At the ML-r2SCAN level, Zn3Si2GeP4Au2 (space group I4/mmm) shows a plasma frequency of 3.0 eV. At the ML-r2SCAN+rVV10 level, a dilute solid solution of gold in rhombohedral Sb (space group R-3m, #166) shows a heat of solution from its element of 0.6 eV. At the ML-r2SCAN level, tetragonal Co4Cu3Sc (space group P4/mmm, #123) shows a plasma frequency of 4.4 eV. According to ML-r2SCAN, a neutral missing Co atom (v(Co)) in monoclinic CCoLa4 (space group P2/m, #10) (Co-rich regime) has a formation energy of 0.4 eV. At the ML-r2SCAN with HSE06 band edges level, a missing Ge atom (v(Ge)) in monoclinic AgGeP3Sn (space group Cm, #8) (remark: further charges may be stable) shows a transition level above valence band (0/-1) of 0.0 eV. At the ML-r2SCAN level, the orthorhombic Cd3K2P4Si(112) surface (space group Ibam, #72) shows a surface energy of 0.4 J/m². At the ML-r2SCAN+rVV10 with HSE06 band edges level, Ba2ZrO4(001) on a KZnF3(110) substrate shows a valence offset (film less substrate) of 3.6 eV. According to ML-r2SCAN+rVV10, the hexagonal ScZr2(10-12) surface (space group P63/mmc, #194) has a work function of 3.5 eV. According to ML-r2SCAN, tetragonal CdMg30MnO32 (space group P4/mmm, #123) has an electronic permittivity of 3.1. According to ML-HSE06, a native Si interstitial (Si(i)) in triclinic S4SiSr2 (space group P1, #1) (remark: further charges may be stable) has a transition level above valence band (0/-1) of 2.7 eV. At the ML-r2SCAN level, the orthorhombic Ni3O8V2(110) surface (space group Cmce, #64) shows a surface energy of 1.1 J/m². According to ML-HSE06, Li at the Hg position (Li(Hg)) in tetragonal AlCuHg2Se4 (space group I-4, #82) (remark: further charges may be stable) has a transition level above valence band (0/-1) of 0.0 eV. According to ML-HSE06, monoclinic O9Se2Zn3 (space group P21/m, #11) has an electronic permittivity of 3.0. According to an ML model of a dielectric-dependent hybrid + spin-orbit coupling, the PbHfO3/SrTi0.25Ge0.75O3 heterojunction, coherently strained to (001)-oriented PbSnO3 (remark: this method failed a lab check) has an electron barrier from the first layer into the second of -0.6 eV. At the ML-r2SCAN+D4 level, the (10-1) surface of Sc14SbTeCl25 (space group P2/c) shows a surface energy of 0.2 J/m². At the ML-r2SCAN+rVV10 level, cubic Bi15HfMn7Sr7 (space group Pm-3m, #221) shows a formation energy of -0.5 eV per atom.